Mn5Sn3P (P63/mcm) | ML-r²SCAN | estimated band-gap energy: 0.0 eV
tetragonal CeZrIr (No. 129) | ML-r²SCAN | E_form: -0.7 eV per atom
monoclinic K4P2S6·4H2O (11-1) surface (No. 14) | ML-r²SCAN | surface formation energy: 0.2 J m-2
orthorhombic MnMoN2 (No. 31) | ML-r²SCAN | bulk elastic modulus: 244 GPa